Machine-learning estimates, not calculations

monoclinic gallium(III) oxide, Mg_Ga-Te_O by estimated HSE06 -> binding energy (positive if they attract) (Mg_Ga(-1) + Te_O(0) → Mg_Ga–Te_O(-1)) 0.05 eV
4H-silicon carbide (P6₃mc), Au_C-B_C by estimated HSE06 (remark: shallow levels aren't counted) -> transition level above valence band (-2/-3) 3.02 eV
monoclinic zirconium dioxide, N_O-W_Zr by estimated HSE06 -> binding energy (positive if they attract) (N_O(+5) + W_Zr(+2) → N_O–W_Zr(+7)) -1.51 eV
bixbyite scandia, interstitial Ge diffusion, 4+ charge state by estimated r2SCAN -> migration barrier 1.99 eV